Estimates, from a fitted model

For each compound: ML-estimated band gap [electronvolts]; ML-estimated bulk modulus K [GPa]; ML-estimated room-temperature thermal conductivity [W/m·K]
Li3Ca2NbN4 = 2.79, 80, 4.1
Sr2ZnNi2(SO)2 = 1.25, 79, 3.7
K2NaSnSe4 = 2.26, 16, 0.76
Rb3Ta2Ag0.95Cu0.05Se12 = 1.43, 18, 0.62
CoGeSe6 = 1.25, 30, 1.8
Bi1.21Sb0.79Te1.7Se1.3 = 0.21, 44, 0.8
La2Te2Se2O3 = 1.40, 57, 6.6
Sr0.6Ca1.4V3Se5O18 = 2.46, 47, 1.4
Cs5Bi0.99Y0.01P4Se12 = 1.83, 14, 0.45
BiMnFO2 = 2.62, 90, 1.6
Hf0.01Sn0.99Te0.45Se0.35S0.2 (space group Fm-3m) = 0.37, 44, 0.8
CrGdO6Se = 3.17, 140, 3.9
RbLa0.25Nd0.75S2 = 3.56, 41, 1.7
LiFe3(ClO2)2 = 2.00, 57, 6.1
lithium aluminum disulfide = 4.84, 50, 10
Na3PrSb2O6 = 3.18, 48, 1.3
Na0.25TiTl0.75Se4 = 1.07, 27, 0.66
KIn0.8Fe0.2O2 = 2.68, 90, 3.0
Kr0.7Ni0.3 = 5.32, 18, 5.5
Ge0.8Sn0.2O2 = 4.28, 230, 24
Li2W0.8Mo3.2O13 = 3.14, 52, 2.2
Zn0.03Ga0.95Sb0.97Te0.05 = 0.74, 56, 12
ErCu2As2P2Se7 = 1.46, 35, 1.3
BiIn2AlS6 = 1.78, 39, 0.73